Estimated by a model fitted to DFT

## hexagonal VB2 (10-12)/cubic LaP (100) interface
estimated r2SCAN+rVV10 results
remark: this method failed a lab check: work of separation
work of separation per unit area: 2.5 J/m²

## tetragonal CuAl2 (110)/trigonal CaZn2As2 (0001) interface
estimated r2SCAN+rVV10 results
remark: this method failed a lab check: work of separation
work of separation per unit area: 1.3 J/m²

## rhombohedral Ti5Al2C3 (0001)/cubic TaIr3 (100) interface
estimated r2SCAN+rVV10 results
work of separation per unit area: 6.2 J/m²

## rhombohedral RbHoSe2 (0001)/orthorhombic NdBO3 (101) interface
estimated r2SCAN+rVV10 results
work of separation per unit area: 0.3 J/m²

## cubic Ni (100)/trigonal La2O3 (0001) interface
estimated r2SCAN+rVV10 results
remark: this method failed a lab check: work of separation
work of separation per unit area: 1.4 J/m²

## orthorhombic YGe3 (001)/cubic Al (111) interface
estimated r2SCAN+rVV10 results
work of separation per unit area: 1.6 J/m²

## hexagonal WC (10-10)/orthorhombic ZnCl2 (010) interface
estimated r2SCAN+rVV10 results
remark: this method failed a lab check: work of separation
work of separation per unit area: 0.6 J/m²

## hexagonal Ru2B3 (10-12)/rhombohedral CuInO2 (01-12) interface
estimated r2SCAN+rVV10 results
remark: this method failed a lab check: work of separation
work of separation per unit area: 1.8 J/m²

## tetragonal Bi2O2Te (103)/rhombohedral AgScO2 (01-12) interface
estimated r2SCAN+rVV10 results
work of separation per unit area: 0.8 J/m²

## cubic LuPd (100)/cubic Nb3Au (100) interface
estimated r2SCAN+rVV10 results
work of separation per unit area: 3.5 J/m²

## Mg (0001) on K-ended KMgF3 (001)
estimated r2SCAN+rVV10 results
remark: this method failed a lab check: a work of adhesion's change between two substrates
interface separation energy: 0.2 J/m²

## TiSi2 (010) [Fddd]/orthorhombic TlAgTe (001) interface
estimated r2SCAN+rVV10 results
remark: this method failed a lab check: work of separation
work of separation per unit area: 1.4 J/m²

## I-42m V3S(101) on P2/c InNbO4(010)
estimated r2SCAN+rVV10 results
remark: this method failed a lab check: work of separation
work of separation per unit area: 2.5 J/m²

## cubic VTc (111)/rhombohedral B (10-11) interface
estimated r2SCAN+rVV10 results
remark: this method failed a lab check: work of separation
work of separation per unit area: 4.4 J/m²

## orthorhombic CrB (111)/orthorhombic ZnGeN2 (100) interface
estimated r2SCAN+rVV10 results
remark: this method failed a lab check: work of separation
work of separation per unit area: 2.5 J/m²

## cubic YB6 (110)/orthorhombic GdScO3 (001) interface
estimated r2SCAN+rVV10 results
remark: this method failed a lab check: work of separation
work of separation per unit area: 2.5 J/m²

## tetragonal W5Si3 (100)/trigonal HfTe2 (0001) interface
estimated r2SCAN+rVV10 results
work of separation per unit area: 1.1 J/m²

## orthorhombic Cu3Sn (100)/orthorhombic Rb2PtS2 (013) interface
estimated r2SCAN+rVV10 results
remark: this method failed a lab check: work of separation
work of separation per unit area: 0.9 J/m²

## Fm-3m Cs2TeBr6(111) on Fm-3m BaO(100)
estimated r2SCAN+rVV10 results
work of separation per unit area: 0.3 J/m²

## tetragonal FeNi (101)/orthorhombic CoAsS (100) interface
estimated r2SCAN+rVV10 results
remark: this method failed a lab check: work of separation
work of separation per unit area: 2.4 J/m²

## cubic LuS (100)/tetragonal Ag2ZnSnS4 (110) interface
estimated r2SCAN+rVV10 results
remark: this method failed a lab check: work of separation
work of separation per unit area: 1.8 J/m²

## hexagonal RhTe (10-10)/rhombohedral MgAl2Se4 (0001) interface
estimated r2SCAN+rVV10 results
remark: this method failed a lab check: work of separation
work of separation per unit area: 0.2 J/m²

## tetragonal TeO2 (100)/orthorhombic Si2N2O (110) interface
estimated r2SCAN+rVV10 results
work of separation per unit area: 1.3 J/m²

## Cmcm ZrSi(010) on Fd-3m ZrMo2(111)
estimated r2SCAN+rVV10 results
work of separation per unit area: 4.4 J/m²

## cubic ThSe (100)/cubic LaSb (100) interface
estimated r2SCAN+rVV10 results
work of separation per unit area: 0.7 J/m²

## cubic Y2C3 (100)/cubic NiO (100) interface
estimated r2SCAN+rVV10 results
remark: this method failed a lab check: work of separation
work of separation per unit area: 1.3 J/m²

## P6/mmm YCu5(0001) on P-3m1 Ge2Sb2Te5(0001)
estimated r2SCAN+rVV10 results
remark: this method failed a lab check: work of separation
work of separation per unit area: 1.4 J/m²

## hexagonal Hf5Si3 (10-10)/hexagonal Re (10-10) interface
estimated r2SCAN+rVV10 results
work of separation per unit area: 5.3 J/m²

## cubic VRh3 (110)/hexagonal Mo2GaC (0001) interface
estimated r2SCAN+rVV10 results
work of separation per unit area: 5.2 J/m²

## orthorhombic AuSn4 (010)/hexagonal MoP (10-10) interface
estimated r2SCAN+rVV10 results
work of separation per unit area: 1.3 J/m²

## Os (0001) on NbSi2 (0001)
estimated r2SCAN+rVV10 results
remark: this method has passed no lab check, and failed one on pairs that react
interface separation energy: 4.7 J/m²

## tetragonal In (110)/tetragonal AcOCl (001) interface
estimated r2SCAN+rVV10 results
remark: this method failed a lab check: work of separation
work of separation per unit area: 0.2 J/m²